Machine-learning estimates, not calculations

Q: What does ML-HSE06 give for I substituting for As and P on the As sublattice on neighbouring sites in In0.5Ga0.5As, with In and Ga in alternate (001) planes (the real alloy is mostly random)?
A: The binding energy (positive if they attract) (Fermi level at mid-gap) is -0.03 eV.

Q: What does ML-predicted HSE06 give for Sn occupying one Zr site as a nearest neighbour of the C_i defect in m-ZrO2?
A: The binding energy, neutral complex from neutral partners is 0.56 eV.

Q: What does estimated HSE06 give for the Ge-on-Al substitution directly beside the Cu-on-Al substitution in alpha-Al2O3 (R-3c)?
A: The binding energy associated with Cu_Al(+1) + Ge_Al(+1) → Cu_Al–Ge_Al(+2) is -0.18 eV.

Task: estimate the ML-predicted HSE06 result for Mn substituting for Al paired with substitutional C on the N site at nearest-neighbour distance in wurtzite AlN.
Answer: neutral binding energy 1.32 eV